Values estimated by a neural network for materials that may not exist (not calculations):

When Ba0.5Pb0.5ZrO3/YInO3 on KTa0.75Sb0.25O3(001) is calculated with an ML model of a dielectric-dependent hybrid + SOC (remark: this method failed a lab check), the electron barrier from the first layer into the second is 0.40 eV.
When BaTiO3/PbTiO3 on La0.5Y0.5Al0.25Lu0.75O3(001) is calculated with an ML model of a dielectric-dependent hybrid + SOC (remark: this method failed a lab check), the electron barrier from the first layer into the second is 0.05 eV.